Calculated results with some random noise added

| Compound | Space group | System | Functional | Remark | Result |
|---|---|---|---|---|---|
| monoclinic HfO2 | - | Ba on Hf's site next to Mg on Hf's site | approximate HSE06 | the host may rearrange around Ba_Hf–Mg_Hf(0); the host may rearrange around Ba_Hf–Mg_Hf(-2) | (0/-2) level measured from the valence band maximum 1.44 eV |
| 4H-SiC | P63mc | nearest-neighbor pair of an extra, interstitial C atom and Sc at a Si site | approximate HSE06 | - | transition level for -1/-2 relative to the VBM 2.64 eV |
| baddeleyite (ZrO2) | - | O vacancy | approximate HSE06 | at or just beyond a band edge in HSE06 | -1/-2 thermodynamic level (from VBM) 4.85 eV |
| silicon | - | B_Si-C_i complex | approximate HSE06 | - | transition level above valence band (+1/0) 0.37 eV |